Approximate values from a learned model (not calculations)

ML-r2SCAN meta-GGA run on AlPO4(100) (I4_1/amd, no. 141) finished: ionization energy = 8.2 eV
ML-r2SCAN+rVV10 run on Ag2CdTe2(011) (P2_1/c, no. 14) finished: ionization energy = 5.2 eV
ML-r2SCAN meta-GGA run on NaBaHfTaO6 (F-43m), (331) surface finished: ionization energy = 5.9 eV
ML-r2SCAN meta-GGA run on LaSnP2F(100) (Pca2_1, no. 29) finished: ionization energy = 4.7 eV